Al24Ga3CuPd9 in C2/m | ML-r2SCAN | volume-normalized absorption cross section of a small nanosphere in water (700–1350 nm): 3.98 μm²/μm³